Machine-learning estimates for real and hypothetical materials

Fe3Au2S (space group C2/m), (112) surface
functional: ML-r2SCAN+rVV10
work function: 4.69 eV

Ru2YSb (space group Fm-3m), (100) surface
functional: ML-r²SCAN
work function: 3.16 eV

ZrMo$_{3}$ (space group Immm), (103) surface
functional: ML-r²SCAN
work function: 3.79 eV

AuGe$_{2}$Te$_{2}$ (space group C2/c), (001) surface
functional: ML-r2SCAN+rVV10
work function: 4.73 eV

CaSc$_{2}$Ag$_{11}$Au$_{10}$ (space group P$\bar{1}$), (1$\bar{1}$2) surface
functional: ML-r²SCAN
work function: 4.29 eV

Sc2V2Co4H5 (space group R3m), (11-20) surface
functional: ML-r²SCAN
work function: 3.83 eV

AuScTe$_{3}$ (space group Cmcm), (110) surface
functional: ML-r2SCAN+rVV10
work function: 5.20 eV

Hf3Ir (space group Pm-3n), (210) surface
functional: ML-r²SCAN
work function: 3.82 eV